Rough figures, taken from calculations and perturbed at random

[approximate HSE06] baddeleyite-type HfO2, single Al atom replacing Hf as a nearest neighbour of an empty O lattice site: transition level above valence band (-1/-2) = 5.26 eV
[approximate HSE06] alpha-Al2O3 (space group R-3c), carbon atom occupying an aluminum site paired with a magnesium atom occupying an aluminum site: energy of the +1/0 transition above the valence band top = 1.07 eV
[approximate HSE06] hexagonal GaN, Al_Ga-N_i complex: ε(+3/+2) above the valence band maximum = 0.46 eV